Estimates, from a fitted model

# ML-estimated modulus of rigidity [gigapascals]
Al0.8Co5.372La0.948W0.88 is 54
Ti2Zr is 36.1
PbMoBa3Rb12O12 is 12.3
La0.58Lu0.42As is 46.0
Ni4CdY is 57
Al3Cu is 44.7
SnAu3 is 20.6
Ti6B3S4 is 112